In0.1875Al0.125Ga0.6875As/Al0.4375In0.5625As heterojunction on GaAs(001)
functional: ML-HSE06+SOC
remark: this method failed a lab check
band offset VBM(In0.1875Al0.125Ga0.6875As) − VBM(In0.5625Al0.4375As): 0.05 eV

In0.3125Ga0.6875As/Ge on AlAs0.9375Sb0.0625(110)
functional: ML-HSE06+SOC
remark: this method failed a lab check
band offset VBM(In0.3125Ga0.6875As) − VBM(Ge): -0.48 eV

Hg0.0625Cd0.0625Mg0.875S/Cd0.625Zn0.375S heterojunction on InP(110)
functional: ML-HSE06+SOC
remark: this method failed a lab check
band offset VBM(Hg0.0625Cd0.0625Mg0.875S) − VBM(Zn0.375Cd0.625S): -0.56 eV

In0.5Al0.5P/MgS on AlAs0.375Sb0.625(001)
functional: ML-HSE06+SOC
remark: this method failed a lab check
band offset VBM(In0.5Al0.5P) − VBM(MgS): 1.76 eV

Hg0.1875Cd0.25Mg0.5625Te/CdTe on HgTe(001)
functional: ML-HSE06+SOC
remark: this method failed a lab check
band offset VBM(Hg0.1875Cd0.25Mg0.5625Te) − VBM(CdTe): -0.25 eV

Ge/Al0.3125Ga0.6875P0.625Sb0.375 heterojunction on In0.6875Ga0.3125P(001)
functional: ML-HSE06+SOC
remark: this method failed a lab check
band offset VBM(Ge) − VBM(Al0.3125Ga0.6875P0.625Sb0.375): 0.53 eV

AlSb0.6875As0.3125/In0.4375Al0.5625As0.1875Sb0.8125 heterojunction on In0.875Al0.125As(001)
functional: ML-HSE06+SOC
remark: this method failed a lab check
band offset VBM(AlAs0.3125Sb0.6875) − VBM(In0.4375Al0.5625As0.1875Sb0.8125): -0.40 eV

In0.25Al0.125Ga0.625As/Cd0.9375Hg0.0625S heterojunction on GaAs(001)
functional: ML-HSE06+SOC
remark: this method failed a lab check
band offset VBM(In0.25Al0.125Ga0.625As) − VBM(Hg0.0625Cd0.9375S): 1.31 eV